Surrogate-model predictions for known or invented materials (not simulated directly)

Task: estimate the ML-r2SCAN meta-GGA result for a (100)-oriented surface of cubic Zr₃Ru₄In (Im3̄m, no. 229).
Answer: work function Φ 3.57 eV

Q: What does ML-r2SCAN meta-GGA give for a (0001)-oriented surface of rhombohedral Ba₂AuMn₆Si₄ (R3̄m, no. 166)?
A: The work function Φ is 1.94 eV.

Task: estimate the ML-r2SCAN meta-GGA result for a (303̄1)-oriented surface of hexagonal GaB₂ (P6/mmm, no. 191).
Answer: work function Φ 4.47 eV

Task: estimate the ML-r2SCAN meta-GGA result for a (101̄0)-oriented surface of hexagonal NbNiP₂ (P6₃/mmc, no. 194).
Answer: work function Φ 4.89 eV

Q: What does ML-r2SCAN meta-GGA give for a (010)-oriented surface of orthorhombic YFe₂Si₃ (Cmcm, no. 63)?
A: The work function Φ is 3.92 eV.

Task: estimate the ML-r2SCAN meta-GGA result for a (101)-oriented surface of tetragonal MgScTi₈ (P4/mnc, no. 128).
Answer: work function Φ 3.62 eV

Q: What does ML-r2SCAN meta-GGA give for a (001)-oriented surface of tetragonal CdRe (P4/nmm, no. 129)?
A: The work function Φ is 3.78 eV.

Q: What does ML-r2SCAN+rVV10 give for the (10-2) surface of NiAuTe4 (P2/m)?
A: The work function Φ is 4.93 eV.

Q: What does ML-r2SCAN meta-GGA give for the (010) surface of K2Fe3 (Cmce)?
A: The work function Φ is 2.10 eV.

Q: What does ML-r2SCAN meta-GGA give for a (13̄1)-oriented surface of triclinic InTiO (P1, no. 1)?
A: The work function Φ is 3.78 eV.

Q: What does ML-r2SCAN meta-GGA give for the (111) surface of NiPd3Cu2 (P4/mmm)?
A: The work function Φ is 4.76 eV.

Task: estimate the ML-r2SCAN+rVV10 result for a (123̄2)-oriented surface of rhombohedral CsHf₄S₈ (R3̄m, no. 166).
Answer: work function Φ 4.04 eV

Task: estimate the ML-r2SCAN meta-GGA result for a (011̄8)-oriented surface of rhombohedral Ti₄PdC₃ (R3̄m, no. 166).
Answer: work function Φ 4.00 eV

Task: estimate the ML-r2SCAN meta-GGA result for a (001)-oriented surface of tetragonal ScZrFeRh (P4mm, no. 99).
Answer: work function Φ 3.56 eV

Q: What does ML-r2SCAN meta-GGA give for a (101̄2)-oriented surface of hexagonal AcPd₃Be₂ (P6/mmm, no. 191)?
A: The work function Φ is 3.51 eV.

Task: estimate the ML-DFT (PBEsol) result for a (0001)-oriented surface of rhombohedral CoPdSi₄ (R3̄m, no. 166).
Answer: work function Φ 4.88 eV

Q: What does ML-r2SCAN meta-GGA give for the (310) surface of Y3RuSb4 (I41/amd)?
A: The work function Φ is 4.05 eV.

Q: What does ML-DFT-LDA give for a (303̄1)-oriented surface of hexagonal Cu₆AlSi (P6̄m2, no. 187)?
A: The work function Φ is 4.98 eV.

Task: estimate the ML-r2SCAN meta-GGA result for a (112̄2)-oriented surface of hexagonal Y₂NiSb₃ (P6₃/mmc, no. 194).
Answer: work function Φ 4.05 eV

Task: estimate the ML-r2SCAN+rVV10 result for the (211) surface of Y3RuO5 (I4/mcm).
Answer: work function Φ 3.39 eV

Task: estimate the ML-r2SCAN meta-GGA result for a (110)-oriented surface of orthorhombic Hf₃WSi₂ (Fmm2, no. 42).
Answer: work function Φ 3.73 eV

Q: What does ML-r2SCAN meta-GGA give for a (001)-oriented surface of orthorhombic Pt₃Si (Pnma, no. 62)?
A: The work function Φ is 5.24 eV.

Task: estimate the ML-r2SCAN meta-GGA result for a (111)-oriented surface of cubic HfRuTi₂ (Fm3̄m, no. 225).
Answer: work function Φ 3.41 eV

Task: estimate the ML-r2SCAN meta-GGA result for a (112̄1)-oriented surface of hexagonal YMn₃Co₂ (P6/mmm, no. 191).
Answer: work function Φ 3.77 eV